NbIrZn in No. 62
functional: ML-r²SCAN
bulk modulus B: 203 GPa

Y2ScAs in No. 62
functional: ML-r²SCAN
bulk modulus B: 64 GPa

stack of two Mn(OH)2 monolayers
functional: ML-r2SCAN+rVV10
remark: this method failed a lab check
work of separation: 0.57 J m-2

ThCrSbPd2N2 in No. 139
functional: ML-r²SCAN
shear modulus: 54 GPa

Fr2Rb5Sn3Sb9 in No. 216
functional: ML-HSE
predicted energy gap: 1.2 eV

AgRh3Se8 in No. 148
functional: ML-r2SCAN+rVV10
formation enthalpy: -0.4 eV atom⁻¹

Fd-3m Ag2MoO4(110)/I4/mmm Na2HgO2(001) junction, lattice match 2
functional: ML-r2SCAN+rVV10 with HSE06 band edges
valence band lineup (Ag2MoO4 measured from Na2HgO2): -0.6 eV

Li3TaO4 in No. 15, substitutional tungsten on the tantalum site (WTa)
functional: ML-HSE
remark: further charges may be stable
transition level ε(+/0) measured from the VBM: 4.3 eV

amorphous Mg54La26Ti20 oxide
functional: ML-r²SCAN
remark: a learned potential made the glass
per-atom formation energy: -3.1 eV atom⁻¹

Li2Fe2N3 in No. 64
functional: ML-r²SCAN
predicted energy gap: 0.0 eV

SrCa3Cd2S6 in C2/m
functional: ML-r²SCAN
predicted energy gap: 2.8 eV

stack of two CoBr3 monolayers
functional: ML-r2SCAN+rVV10
remark: this method failed a lab check
work of separation: 0.22 J m-2

YScO3 in No. 73, substitutional zirconium on the scandium site (ZrSc)
functional: ML-HSE
remark: further charges may be stable
transition level ε(+/0) measured from the VBM: 4.8 eV

MgAlIn2IO9 in P21/c
functional: ML-HSE06 with spin-orbit coupling where it matters, over all directions
electron band mass: 0.4 m₀

Ti2Nb2VB6 in No. 65, (100) slab
functional: ML-RPBE
E_ads(H) from RPBE: -1.0 eV

PtSn on AlGaAs2(001)
functional: ML-r²SCAN
energy per unit interface area: 0.8 J m-2

Cccm SrGa2Te4(010) on P63mc PbI2(0001) [4H polytype]
functional: ML-r2SCAN+rVV10 with HSE06 band edges
valence band lineup (SrGa2Te4 measured from PbI2): 2.3 eV

ZnSe/InSb0.75As0.25, strained to In0.375Al0.3125Ga0.3125As (001)
functional: ML-HSE06+SOC
remark: this method failed a lab check
valence band lineup (ZnSe measured from InAs0.25Sb0.75): -1.8 eV

OsGe2 in No. 140, germanium diffusing interstitially, path: the easiest
functional: ML-r2SCAN on a learned potential's paths
barrier height for migration: 0.4 eV

Nb(110)/Ca-ended CaZrO3(010) (orthorhombic perovskite type)
functional: ML-r2SCAN+rVV10 with HSE06 band edges
Schottky barrier height for electrons: 1.0 eV

amorphous Si-Al-Sr-O-N (cation ratio Si:Al:Sr = 73:16:11, N/(N+O) = 0.1)
functional: ML-r²SCAN
remark: a learned potential made the glass
per-atom formation energy: -2.8 eV atom⁻¹

MgGeN2 in No. 2
functional: ML-HSE06 with spin-orbit coupling where it matters, averaged at 300 K, over all directions
average hole effective mass (HSE06): 1.6 m₀

amorphous P-Ti-O-N (cation ratio P:Ti = 85:15, N/(N+O) = 0.12)
functional: ML-r2SCAN+rVV10
remark: a learned potential made the glass
Young's modulus E: 69 GPa

RhAs/Si(001) contact, with Mo segregated at the interface
functional: ML-r2SCAN with HSE06 band edges
remark: this method failed a lab check
Schottky barrier height for electrons: 0.6 eV

amorphous Ta54Ca25Zr11Bi10 oxide
functional: ML-r2SCAN+rVV10
remark: a learned potential made the glass
energy of formation ΔEf: -3.1 eV atom⁻¹

Ag in P63/mmc, dilute Co solute
functional: ML-r²SCAN
heat of solution with respect to the pure elemental solute: 1.2 eV

BaRu(SO4)2 in No. 147
functional: ML-HSE
predicted energy gap: 3.7 eV

amorphous SiAlMgOx (Si:Al:Mg = 46:33:21)
functional: an ML model of a learned potential
mass density: 2.5 g cm⁻³

HfMn on amorphous ZrO2 with 2 O/nm² between them
functional: ML-r²SCAN
remark: a learned potential made the glass
unrelaxed work of adhesion: 4.1 J m-2

Pm-3m ErMg(110) on Fm-3m Li2S(110), fit 2
functional: ML-r2SCAN+rVV10 with HSE06 band edges
remark: this method failed a lab check; 4f levels left out
Schottky barrier height for electrons: 0.7 eV

Ba2CuUS5 in No. 36, copper-on-barium antisite defect (CuBa), in the growth limit that most favours this defect
functional: ML-r2SCAN with HSE06 band edges
remark: further charges may be stable
midgap formation energy: 1.3 eV

amorphous BAlPOx (B:Al:P = 46:41:13)
functional: ML-r2SCAN+rVV10
remark: a learned potential made the glass
energy of formation ΔEf: -2.8 eV atom⁻¹